Crystal, Space group, Case, Method, Remark, Formation energy with the Fermi level at midgap [eV]
Ba2 N3 Ta1, "C2/c, monoclinic", "N_{i}, at the allowed chemical potentials that minimize its formation energy", ML-r2SCAN with HSE06 band edges, further charges may be stable, 1.70
Cd1 Cu2 Se3 Si1 Te1, "Cm, monoclinic", "F_{Te}, at the allowed chemical potentials that minimize its formation energy", ML-r2SCAN with HSE06 band edges, further charges may be stable, 1.44